Estimated by a model fitted to DFT

{"compound": "Os (0001) [P6₃/mmc] on KSmS₂ (101̄4) [R3̄m]", "method": "ML-estimated r2SCAN+rVV10", "remark": "this method failed a lab check: work of separation", "W_sep [J m-2]": 1.38}
{"compound": "P63/mcm Hf5Ge3(10-10) on P-3m1 Ti2O(0001)", "method": "ML-estimated r2SCAN+rVV10", "W_sep [J m-2]": 4.14}
{"compound": "Pm-3n Mo3Ga(110) on Pm-3m ScPt(110)", "method": "ML-estimated r2SCAN+rVV10", "W_sep [J m-2]": 3.35}
{"compound": "MgH₂ (110) [P4₂/mnm] on BaSb₂O₆ (112̄0) [P3̄1m]", "method": "ML-estimated r2SCAN+rVV10", "W_sep [J m-2]": 1.16}
{"compound": "V (110) [Im3̄m] on La₂O₂S (011̄1) [P3̄m1]", "method": "ML-estimated r2SCAN+rVV10", "remark": "this method failed a lab check: work of separation", "W_sep [J m-2]": 1.86}
{"compound": "Ti (101̄1) [P6₃/mmc] on ZrGe₂ (021) [Cmcm]", "method": "ML-estimated r2SCAN+rVV10", "W_sep [J m-2]": 3.72}
{"compound": "Pm-3m YPt3(100) on I41/amd ScPO4(110)", "method": "ML-estimated r2SCAN+rVV10", "remark": "this method failed a lab check: work of separation", "W_sep [J m-2]": 0.94}
{"compound": "SrAu₂O₄ (100) [I4₁/a] on Cu₂O (111) [Pn3̄m]", "method": "ML-estimated r2SCAN+rVV10", "W_sep [J m-2]": 2.24}
{"compound": "R-3m Bi2Te2Se(0001) on F-43m BN(111)B", "method": "ML-estimated r2SCAN+rVV10", "W_sep [J m-2]": 0.68}
{"compound": "N-ended TaN (112̄1) (ε-TaN type) with a Ga (010) overlayer", "method": "ML-estimated r2SCAN+rVV10", "remark": "this method has passed no lab check, and failed one on pairs that react", "W_sep [J m-2]": 2}
{"compound": "P21/c Pb2O3(100) on Pnma PrScO3(100)", "method": "ML-estimated r2SCAN+rVV10", "W_sep [J m-2]": 1.51}
{"compound": "FeAl₃Si₂ (100) [Pbcn] on TaP (101) [I4₁md]", "method": "ML-estimated r2SCAN+rVV10", "W_sep [J m-2]": 2.7}
{"compound": "Fm-3m Ca(111) on P6322 Ni3N(0001)", "method": "ML-estimated r2SCAN+rVV10", "W_sep [J m-2]": 3.16}
{"compound": "PtCoO₂ (011̄2) [R3̄m] on Tm₂O₂S (0001) [P3̄m1]", "method": "ML-estimated r2SCAN+rVV10", "remark": "this method failed a lab check: work of separation", "W_sep [J m-2]": 1.74}
{"compound": "Pm-3m ScPd3(110) on Fm-3m AgBr(100)", "method": "ML-estimated r2SCAN+rVV10", "remark": "this method failed a lab check: work of separation", "W_sep [J m-2]": 1.67}
{"compound": "YAg (111) [Pm3̄m] on Na (111) [Im3̄m]", "method": "ML-estimated r2SCAN+rVV10", "W_sep [J m-2]": 1.18}
{"compound": "MoSi₂ (101) [I4/mmm] on SrN₆ (001) [Fddd]", "method": "ML-estimated r2SCAN+rVV10", "remark": "this method failed a lab check: work of separation", "W_sep [J m-2]": 0.87}
{"compound": "Fm-3m Rh(111) on R-3m RbHoSe2(11-20)", "method": "ML-estimated r2SCAN+rVV10", "remark": "this method failed a lab check: work of separation", "W_sep [J m-2]": 1.75}
{"compound": "Ga (111) [Cmce] on Co (0001) [P6₃/mmc]", "method": "ML-estimated r2SCAN+rVV10", "W_sep [J m-2]": 3.22}
{"compound": "Nb₄N₅ (001) [I4/m] on HfSiS (001) [P4/nmm]", "method": "ML-estimated r2SCAN+rVV10", "W_sep [J m-2]": 1.05}
{"compound": "ZnF₂ (110) [P4₂/mnm] on ZnTe (110) [F4̄3m]", "method": "ML-estimated r2SCAN+rVV10", "W_sep [J m-2]": 0.31}
{"compound": "CoSn (101̄0) [P6/mmm] on InSe (0001) [P6₃/mmc]", "method": "ML-estimated r2SCAN+rVV10", "remark": "this method failed a lab check: work of separation", "W_sep [J m-2]": 0.82}
{"compound": "CdS (110) [F4̄3m] on CsPbCl₃ (110) [Pm3̄m]", "method": "ML-estimated r2SCAN+rVV10", "W_sep [J m-2]": 0.43}
{"compound": "C2/m CoGe(110) on Fm-3m TbTe(100)", "method": "ML-estimated r2SCAN+rVV10", "W_sep [J m-2]": 1.7}
{"compound": "CaAg (010) [Cmcm] on ScSe (100) [Fm3̄m]", "method": "ML-estimated r2SCAN+rVV10", "W_sep [J m-2]": 0.88}
{"compound": "Co(0001) on VC(001) (rock salt structure)", "method": "ML-estimated r2SCAN+rVV10", "remark": "this method has passed no lab check, and failed one on pairs that react", "W_sep [J m-2]": 3.45}
{"compound": "V₂C (110) [Pbcn] on ZrO₂ (001) [P4₂/nmc]", "method": "ML-estimated r2SCAN+rVV10", "remark": "this method failed a lab check: work of separation", "W_sep [J m-2]": 2.72}
{"compound": "SiO₂ (101̄0) [P3₂21] on SrCaGe (001) [Pnma]", "method": "ML-estimated r2SCAN+rVV10", "W_sep [J m-2]": 2.52}
{"compound": "Fm-3m NaCl(100) on Fm-3m KF(100)", "method": "ML-estimated r2SCAN+rVV10", "W_sep [J m-2]": 0.39}
{"compound": "Ta₂Si (101) [I4/mcm] on ScPt₃ (100) [Pm3̄m]", "method": "ML-estimated r2SCAN+rVV10", "W_sep [J m-2]": 4.73}
{"compound": "C2/c Ta2O5(100) on Cmc21 Mg2PN3(100)", "method": "ML-estimated r2SCAN+rVV10", "W_sep [J m-2]": 2.38}
{"compound": "AgCl (100) [Fm3̄m] on LiCl (100) [Fm3̄m]", "method": "ML-estimated r2SCAN+rVV10", "W_sep [J m-2]": 0.32}